These calculated values have been blurred a little, so none is exact

Task: estimate the approximate HSE06 result for C on O's site next to Zr on Hf's site in monoclinic HfO2 (P21/c).
Answer: transition level above valence band (+3/+1) 2.94 eV

Q: What does approximate HSE06 give for P on Si's site next to a vacancy of Si in diamond cubic Si (Fd-3m)?
A: The transition level above valence band (+1/0) is 0.23 eV.

Q: What does approximate HSE06 give for C on O's site next to Fe on Ga's site in beta-Ga2O3 (C2/m)?
A: The transition level above valence band (+3/+1) is 2.61 eV.

Task: estimate the approximate HSE06 result for beryllium substituting for aluminum (Be_Al) in α-Al2O3.
Answer: transition level above valence band (0/-1) 1.07 eV